Surrogate-model predictions

Calculations on La(111) on CaO(110) (rock salt structure) with estimated r2SCAN+rVV10 (remark: this method failed a lab check: a work of adhesion's change between two substrates) yield an interfacial cleavage energy of 1.7 J/m2.